Estimated by a model fitted to DFT

P-421c Pd4Se(001) on P42/nmc HfO2(001); surrogate r2SCAN+rVV10 (remark: this method failed a lab check: work of separation); W_sep 1.31 J/m^2
Fm-3m ScSb(100) on Pm-3m YPd3(110); surrogate r2SCAN+rVV10; W_sep 2.6 J/m^2
TaP(103) deposited on MoP2(010); surrogate r2SCAN+rVV10; W_sep 1.7 J/m^2
ZnP2(001) deposited on ScTaO4(010); surrogate r2SCAN+rVV10; W_sep 1.03 J/m^2
Zn(0001) deposited on MoO3(100) (molybdite type); surrogate r2SCAN+rVV10 (remark: this method failed a lab check: a work of adhesion's change between two substrates); W_sep 0.7 J/m^2
Ir(100) deposited on Li3NbO4(100); surrogate r2SCAN+rVV10 (remark: this method failed a lab check: work of separation); W_sep 1 J/m^2
Fm-3m ZrO2(111) on Pnma CaSc2O4(001); surrogate r2SCAN+rVV10; W_sep 1.86 J/m^2
P4/nmm CuMnAs(001) on F-43m GaSb(100); surrogate r2SCAN+rVV10 (remark: this method failed a lab check: work of separation); W_sep 1.85 J/m^2
TiSe(10-10) deposited on Li2Te(110); surrogate r2SCAN+rVV10 (remark: this method failed a lab check: work of separation); W_sep 0.77 J/m^2
P-4m2 InGaSb2(001) [zincblende (100)] on Fm-3m NaF(100); surrogate r2SCAN+rVV10; W_sep 0.36 J/m^2
Ag3PO4(110) deposited on UO3(110); surrogate r2SCAN+rVV10; W_sep 0.82 J/m^2
Pm-3m Pd3Sn(110) on C2/m Nb2Se(100); surrogate r2SCAN+rVV10; W_sep 2.55 J/m^2